At the ML-r2SCAN+rVV10 level, amorphous Ti0.54Si0.46O0.8N0.8 (remark: a learned potential made the glass) shows an energy of formation from the elements of -2.2 eV per atom.